formula	space group	system	theory	lattice component of thermal diffusivity [mm²/s]
monoclinic BiInS	C2/m, #12	for T = 300 K	ML-r2SCAN+rVV10	2.4
rhombohedral Ca4O6Pd	R-3c, #167	for T = 300 K	ML-r2SCAN	1.6
rhombohedral AgB9CaO15	R3c, #161	for T = 300 K	ML-r2SCAN	0.8
monoclinic IrO4Sc	P2_1/c, #14	for T = 300 K	ML-r2SCAN	6
monoclinic CoO4P2	P2_1/c, #14	for T = 300 K	ML-r2SCAN+rVV10	1.3
rhombohedral Ge8OTe7	R3m, #160	for T = 300 K	ML-r2SCAN+rVV10	1.0
rhombohedral Cu3S3TaTe	R3m, #160	for T = 300 K	ML-r2SCAN	2.7
rhombohedral Ba4CaMn2MoO12	R3m, #160	for T = 300 K	ML-r2SCAN+U	0.5
BaGa2SiS6	P1	at 300 K	ML-r2SCAN	0.7
tetragonal MoO5Tl4	I-4, #82	for T = 300 K	ML-r2SCAN+U	0.33
triclinic BaCaCo2F13Ti	P1, #1	for T = 300 K	ML-r2SCAN+U	0.5
CaMn2P2	P-3m1	at 300 K	ML-r2SCAN+rVV10	5